compound & space group & case & functional & remark & result \\
\hline
SiAg4BP9 & P2221 & Sn on B's site, in the growth that favours it most & ML-r2SCAN+rVV10 with HSE06 band edges & further charges may be stable & ΔH$_{f}$ (E$_{F}$ = E$_{VBM}$ + E$_{g}$/2) 1.66 eV \\
ordered Cd$_{0.8}$Zn$_{0.2}$O & R3m & Pm$_\text{Cd}$ center & an ML model of the study of a defect (r2SCAN, against HSE06's band edges) & further charges may be stable & formation energy of the defect with the Fermi level at mid-gap, under growth conditions that favour it -0.98 eV \\